Neural-network predictions (not calculations).

According to ML-r²SCAN, K2MoO9P2 (space group P21/c, monoclinic) has a density of 3.0 g/cm^3.
At the ML-r²SCAN level, Bi2Hf2InMg (space group R3, rhombohedral) shows a free-carrier plasma energy without interband screening of 2.8 eV.
According to ML-r²SCAN, CoCu3Ti2 (space group R-3m, rhombohedral) has a degree of transport spin polarisation of 1 %.
According to ML-r²SCAN + SOC, BaCaC8N12 (space group P21/m) has a spin splitting of the conduction band of 0 meV.
At the ML-r²SCAN shifted to the HSE06 gap level, Bi2Ca4O12SbTa (space group R3, rhombohedral) shows an index of refraction at 589 nm for light polarized perpendicular to the c-axis of 2.2.
At the ML-r²SCAN level, CoGa4S8Zn (space group P-4, tetragonal) shows a minimum lattice thermal conductivity of 0.78 W/(m K).
At the ML-HSE level, H6Na2O10STe (space group Cc, monoclinic) shows an electronic zero-frequency reflectivity R(0) of 0.047.
At the ML-r²SCAN level, BiNbPt (space group Fddd, orthorhombic) shows an ωp,max of 3.8 eV.